Estimates for ideal, clean interfaces

We ran estimated r²SCAN+rVV10 on a MgAu(100) (Pm-3m)/Pt₂Si₃(0001) (P6₃/mmc) stack and found that its work of separation (WoS) is 2.51 J/m2.
When a FeCo(110) (Pm-3m)/K₃Sb(10-10) (P6₃/mmc) stack is calculated with estimated r²SCAN+rVV10 (remark: this method failed a lab check: work of separation), the work of separation (WoS) is 0.89 J/m2.
When a CuBS₂(101) (I-42d)/LiCl(100) (Fm-3m) stack is calculated with estimated r²SCAN+rVV10, the work of separation (WoS) is 0.38 J/m2.
We ran estimated r²SCAN+rVV10 on Fm-3m Li2Se(111) on Pm-3m Mg3NF3(100) and found that its work of separation (WoS) is 0.54 J/m2.
When a Sn(110) (I4₁/amd)/HfRu(100) (Pm-3m) stack is calculated with estimated r²SCAN+rVV10, the work of separation (WoS) is 3.54 J/m2.
When Pt₃Sn(111) bonded to Al-terminated Ti₂AlN(0001) is calculated with estimated r²SCAN+rVV10 (remark: this method has passed no lab check, and failed one on pairs that react), the interfacial cleavage energy is 3.81 J/m2.
We ran estimated r²SCAN+rVV10 on a Pd₃Te₂(021) (Cmcm)/CrB(021) (Cmcm) stack and found that its work of separation (WoS) is 3.15 J/m2.
We ran estimated r²SCAN+rVV10 on a Fe(100) (Im-3m)/KH(100) (Fm-3m) stack (remark: this method failed a lab check: work of separation) and found that its work of separation (WoS) is 0.66 J/m2.
When a LiPb(11-20) (R-3m)/LaMg(100) (Pm-3m) stack is calculated with estimated r²SCAN+rVV10, the work of separation (WoS) is 1.5 J/m2.
When a WN(10-12) (P-6m2)/BiCuS₂(001) (Pnma) stack is calculated with estimated r²SCAN+rVV10 (remark: this method failed a lab check: work of separation), the work of separation (WoS) is 2.67 J/m2.
When Au(111) bonded to Ta₂C(0001) is calculated with estimated r²SCAN+rVV10 (remark: this method has passed no lab check, and failed one on pairs that react), the interfacial cleavage energy is 4.14 J/m2.
We ran estimated r²SCAN+rVV10 on a Ba₂OTe(001) (P4/nmm)/ScN(100) (Fm-3m) stack and found that its work of separation (WoS) is 0.4 J/m2.
When a Ba₂BiSbO₆(01-12) (R-3)/Cu₂ZnGeTe₄(001) (I-4) stack is calculated with estimated r²SCAN+rVV10, the work of separation (WoS) is 0.99 J/m2.
When P-3m1 CaMg2N2(0001) on I-42d MgGeAs2(100) is calculated with estimated r²SCAN+rVV10, the work of separation (WoS) is 1.04 J/m2.
We ran estimated r²SCAN+rVV10 on a Ti₃AlN(110) (Pm-3m)/Pt₂Si(100) (I4/mmm) stack and found that its work of separation (WoS) is 4.8 J/m2.
We ran estimated r²SCAN+rVV10 on an YAg(111) (Pm-3m)/Rb₂PtS₂(001) (Immm) stack (remark: this method failed a lab check: work of separation) and found that its work of separation (WoS) is 0.38 J/m2.
We ran estimated r²SCAN+rVV10 on Pm-3m LaPd3(100) on Im-3m K(100) and found that its work of separation (WoS) is 1.35 J/m2.
We ran estimated r²SCAN+rVV10 on a FeSn(0001) (P6/mmm)/La(0001) (P6₃/mmc) stack and found that its work of separation (WoS) is 2.53 J/m2.
When Sc(0001) bonded to V-terminated SrVO₃(001) is calculated with estimated r²SCAN+rVV10 (remark: this method has passed no lab check, and failed one on pairs that react), the interfacial cleavage energy is 3.62 J/m2.
When Cmc21 MoP2(010) on Fm-3m Th(110) is calculated with estimated r²SCAN+rVV10, the work of separation (WoS) is 3.03 J/m2.
When a Mo₃Si(111) (Pm-3n)/MgAu(111) (Pm-3m) stack is calculated with estimated r²SCAN+rVV10, the work of separation (WoS) is 2.86 J/m2.
We ran estimated r²SCAN+rVV10 on an YH₂(111) (Fm-3m)/SrCaGe(101) (Pnma) stack (remark: this method failed a lab check: work of separation) and found that its work of separation (WoS) is 0.99 J/m2.
When an Y₃Ge₅(010) (Fdd2)/NbRu(101) (P4/mmm) stack is calculated with estimated r²SCAN+rVV10, the work of separation (WoS) is 2.92 J/m2.
When an YRh₂(110) (Fd-3m)/InNbO₄(010) (P2/c) stack is calculated with estimated r²SCAN+rVV10 (remark: this method failed a lab check: work of separation), the work of separation (WoS) is 2.21 J/m2.
We ran estimated r²SCAN+rVV10 on a Cu₁₅Si₄(100) (I-43d)/TaN(100) (Fm-3m) stack and found that its work of separation (WoS) is 2.13 J/m2.
We ran estimated r²SCAN+rVV10 on Co(0001) bonded to K-terminated KMgF₃(001) (remark: this method failed a lab check: a work of adhesion's change between two substrates) and found that its interfacial cleavage energy is 0.34 J/m2.
When F-43m GaSb(100) on I-42d MgSiAs2(101) is calculated with estimated r²SCAN+rVV10, the work of separation (WoS) is 1.1 J/m2.
We ran estimated r²SCAN+rVV10 on a BaTiF₆(10-10) (R-3m)/FeAs₂(010) (Pnnm) stack and found that its work of separation (WoS) is 0.25 J/m2.
When a HoHg(111) (Pm-3m)/TiIr₃(100) (Pm-3m) stack is calculated with estimated r²SCAN+rVV10, the work of separation (WoS) is 3.98 J/m2.
When Fm-3m Ag(100) on I-4 Ni3P(100) is calculated with estimated r²SCAN+rVV10, the work of separation (WoS) is 2.28 J/m2.
We ran estimated r²SCAN+rVV10 on a Ni₃Se₂(10-11) (R32)/Yb(110) (Fm-3m) stack and found that its work of separation (WoS) is 2.15 J/m2.
When P-6m2 NbN(10-10) on R-3m NaYS2(0001) is calculated with estimated r²SCAN+rVV10 (remark: this method failed a lab check: work of separation), the work of separation (WoS) is 0.45 J/m2.